Estimates for ideal, clean interfaces

- orthorhombic ZrSi(001)/aragonite-type LaBO3(011): surrogate r2SCAN+rVV10 (remark: this method failed a lab check: work of separation) ideal work of separation (W_sep) 1.3 J/m²
- cubic PdCu3(100)/pyrite-type RuSe2(100): surrogate r2SCAN+rVV10 (remark: this method failed a lab check: work of separation) ideal work of separation (W_sep) 2 J/m²
- Sr(111) on TiSi(210) (FeB structure): surrogate r2SCAN+rVV10 (remark: this method has passed no lab check, and failed one on pairs that react) separation work 1.7 J/m²
- rhombohedral SrSn2As2(0001)/cubic Ir(100): surrogate r2SCAN+rVV10 ideal work of separation (W_sep) 2.5 J/m²
- TiN(001)/HfGeO4(001) (scheelite structure) interface: surrogate r2SCAN+rVV10 (remark: this method failed a lab check: a work of adhesion's change between two substrates) separation work 1.3 J/m²
- orthorhombic Ir2Si(010)/β-Ba2TiO4(10-1): surrogate r2SCAN+rVV10 (remark: this method failed a lab check: work of separation) ideal work of separation (W_sep) 1.2 J/m²
- I4/mcm Zr2Si(211) on P63/mmc Tm(10-10): surrogate r2SCAN+rVV10 ideal work of separation (W_sep) 2.8 J/m²
- cubic Mo3Ga(111)/cubic TmAu(100): surrogate r2SCAN+rVV10 ideal work of separation (W_sep) 3.5 J/m²
- bcc Li(110)/rhombohedral BaGeF6(11-20): surrogate r2SCAN+rVV10 (remark: this method failed a lab check: work of separation) ideal work of separation (W_sep) 2.3 J/m²
- hexagonal SrAg5(0001)/hexagonal Pm(0001): surrogate r2SCAN+rVV10 ideal work of separation (W_sep) 2.3 J/m²
- P4/mmm MnIr(101) on I4/mmm NbGa3(001): surrogate r2SCAN+rVV10 ideal work of separation (W_sep) 3.9 J/m²
- TaN(10-11) [P-62m]/tetragonal Ti3Ge(110): surrogate r2SCAN+rVV10 ideal work of separation (W_sep) 3.6 J/m²
- body-centered tetragonal In(001)/tetragonal Ta2B(001): surrogate r2SCAN+rVV10 ideal work of separation (W_sep) 2.5 J/m²
- hexagonal Ru(0001)/tetragonal Hf3Si2(110): surrogate r2SCAN+rVV10 ideal work of separation (W_sep) 5.3 J/m²
- tetragonal Ta2B(001)/hexagonal PdTe(10-10): surrogate r2SCAN+rVV10 ideal work of separation (W_sep) 3.1 J/m²
- cubic ZrN(100)/tetragonal Zr9S2(001): surrogate r2SCAN+rVV10 ideal work of separation (W_sep) 2.6 J/m²
- hexagonal AlB2(10-12)/Mn5Si3-type Y5Si3(10-10): surrogate r2SCAN+rVV10 ideal work of separation (W_sep) 2.8 J/m²
- Fm-3m LiBr(100) on I-42d CaGeN2(001): surrogate r2SCAN+rVV10 ideal work of separation (W_sep) 0.9 J/m²
- B2 TbMg(100)/bcc Nb(110): surrogate r2SCAN+rVV10 ideal work of separation (W_sep) 2.9 J/m²
- fcc Cu(110)/trigonal Ti6O(10-10): surrogate r2SCAN+rVV10 ideal work of separation (W_sep) 4.4 J/m²
- hexagonal Ru(10-11)/CsCl-type YbPd(111): surrogate r2SCAN+rVV10 ideal work of separation (W_sep) 3.4 J/m²